Compound  Space group  Method  Result
W6ScY2  No. 55  ML-DFT-r2SCAN  colour CIELAB (L*) 79.0
CoLiCsS3  No. 63  ML-r²SCAN+U shifted to the HSE06 gap  direct absorption at 589 nm 25.5 per μm